Read every value below as a machine-learned estimate of what the stated method would give, not as a calculation or measurement. Some random noise has been added.

Going by ML-estimated DFT (r2SCAN), the relaxed work of separation for the Rh(111)-on-Ga2O3(010) (β-gallia structure) interface carrying 0.57 ML of hydrogen (remark: not checked against measurements) should be 1.11 J/m2.
The value we adopt for the ML-estimated hybrid DFT (HSE06) incremental binding energy (separate cluster and interstitial minus the combined complex, all neutral) of the Sc_i defect added to a vacancy decorated with three Sb on adjacent substitutional sites in Si-I is 2.0 eV.
In the ML-estimated hybrid DFT (HSE06) description of a defect pair of lanthanum replacing silicon and interstitial tungsten (La_Si–Wᵢ) in ZrSiO₄ (I4₁/amd), the complex binding energy (energy released on pairing) for neutral pair from neutral constituents is 6.20 eV.
For boron on a host lattice site where YPb3 (relaxed from COD 1522335) meets Ge(001) (remark: an idealized interface), the ML-estimated DFT (r2SCAN) segregation energy (final minus initial energy as the dopant leaves the semiconductor interior for the best interface site) is -0.6 eV.
We consider the vanadium interstitial at the interface of Mo on Si(111) (remark: an idealized interface), for which the ML-estimated DFT (r2SCAN) segregation energy (negative when the best interface site is more stable than a site inside the semiconductor) is about -2.63 eV.
According to ML-estimated hybrid DFT (HSE06), the trap binding energy (last interstitial only, all species neutral, positive if trapped) for a complex of one vacancy and two S on adjoining lattice sites in Ge after capturing one chromium atom in an interstitial position equals about 2.8 eV.
Turning to the Rh(111)/BeAl2O4(100) (olivine structure) boundary decorated with 8.3e14 magnesium atoms per square centimetre (remark: this method failed a lab check: a work of adhesion's change between two substrates), the ML-estimated r2SCAN+rVV10 relaxed work of separation (impurity left on the energetically preferred surface) amounts to about 2.8 J/m2.
The ML-estimated hybrid DFT (HSE06) functional places the binding energy (positive if they attract) (between neutral defects) for the complex formed by Ga on the Ge site and Fe on the Ge site in quartz-type germanium dioxide at 1.5 eV.
This section concerns Cr(110) on Ta2C(01-12) (anti-CdI2 structure) with 5.9e14 boron atoms per square centimetre where the two meet (remark: this method has passed no lab check, and failed one on pairs that react), whose relaxed separation work (lower of the values for leaving the impurity on the film or on the substrate) in ML-estimated r2SCAN+rVV10 is about 4.8 J/m2.
This section concerns interstitial chromium at an interface site in the Rh2Si (Co2Si type)/Si(110) stack (remark: an idealized interface), whose dopant segregation energy in ML-estimated DFT (r2SCAN) is -1.27 eV.
